# Output of a DFT surrogate for known or invented materials (not simulated directly)

Im-3m Li(111) on I4/mmm WSi2(001) by ML-r²SCAN+rVV10 (remark: this method failed a lab check) → work of separation 2.6 J/m²
amorphous P85Mo15 oxide by ML-r²SCAN with HSE06's shift (remark: a learned potential made the glass; this method failed a lab check) → estimated Tauc gap 4.1 eV
P63mc MgTe(11-20) on R-3m TlBiS2(10-14) by ML-r²SCAN+rVV10 with HSE06 band edges → valence offset (film less substrate) -0.5 eV
Zn3CdSeO3 [#1], temperature: 300 by ML-r²SCAN+rVV10 → mean lattice thermal conductivity with one isotope of each element at 300 K by the Boltzmann equation in r2SCAN 7 W/(m K)
junction between β-AlGaO3 and β-AlIn0.5Ga0.5O3 grown on β-Al0.25Ga1.75O3(010) by an ML model of a dielectric-dependent hybrid + spin-orbit coupling (remark: this method failed a lab check) → hole barrier from the first layer into the second 0.0 eV
Hf3SiN2 [#63] by ML-r²SCAN, quasi-harmonic to first order → mean linear thermal expansion at 300 K by r2SCAN 7 10⁻⁶/K
BePd/Si (001), with Ir segregated at the interface by ML-r²SCAN with HSE06 band edges (remark: this method failed a lab check) → electron barrier 0.6 eV
(001)-oriented BaAu9Zn3 surface [#12] by ML-RPBE → adsorption energy of CO by RPBE -0.3 eV
CsInO2 [#166], T/K = 300 by ML-DFT (r2SCAN) → isotopically pure lattice thermal conductivity 6 W/(m K)
CaLa2Cd2Te6 [#4] by ML-r²SCAN+rVV10 → shear modulus 17 GPa
Ba3Ca2FeAu2 [#12] by ML-DFT-PBEsol → phonon-limited resistivity at 300 K 103 μΩ cm
1L α-In2Se3 (octahedral In down) supported on TiN (100) by ML-r²SCAN+rVV10 with HSE06 band edges (remark: this method failed a lab check) → electron barrier -0.6 eV
P3121 BaZnO2 (01-12) on top of Fd-3m ZnGa2O4 (100) by ML-r²SCAN+rVV10 with HSE06 band edges → valence offset (film less substrate) 1.2 eV
PdAl2O4 [#227] by ML-PBEsol+U → electronic permittivity 5.4
(101)-oriented Cu2SiTe3 surface [#43] by ML-r²SCAN+rVV10 → surface energy 0.5 J/m2
a-Si0.58Y0.23Ta0.13Ti0.06O1.95 by ML-DFT (r2SCAN) (remark: a learned potential made the glass) → formation energy -3.1 eV/atom
Lu5Co6Ni5 [#166], neutral vacancy on the Ni sublattice, μ_Ni at the Ni-rich limit by ML-DFT (r2SCAN) → defect formation energy 1.2 eV
BeScYO4 [#160] by ML-DFT (r2SCAN) → electronic permittivity by r2SCAN 4.0
Y4C2Bi2O [#164] by ML-DFT (r2SCAN) → estimated band gap 0.0 eV
a-In0.5Zn0.27Mg0.12Hf0.11O1.36 by ML-DFT (r2SCAN) (remark: a learned potential made the glass) → static dielectric constant 16
Sr7MgAl12O24Se2 [#160] by ML-DFT (r2SCAN) → estimated band gap 3.3 eV
Mg2SnSiN4 [Pc] by ML-r²SCANh → static permittivity 8
(110)-oriented La4N3 surface [#12] by ML-r²SCAN+rVV10 → work function 2.6 eV
RaCa2InN [P4/mmm] by ML-r²SCAN+rVV10 → plasma frequency 2.5 eV